Machine-learning estimates, not calculations

We ran estimated r2SCAN+rVV10 on HfIr$_{3}$ (111) on top of VIr$_{3}$ (111) and found that its work of separation per unit area is 6.45 J/m².
When Nb$_{2}$C (100) on top of La$_{3}$TaO$_{7}$ (110) is calculated with estimated r2SCAN+rVV10 (remark: this method failed a lab check: work of separation), the work of separation per unit area is 2.27 J/m².
We ran estimated r2SCAN+rVV10 on Cu (111) on top of Nb$_{5}$N$_{6}$ (0001) and found that its work of separation per unit area is 2.29 J/m².
When Fd-3m ZrW2(110) on Fm-3m Pt(110) is calculated with estimated r2SCAN+rVV10, the work of separation per unit area is 6.89 J/m².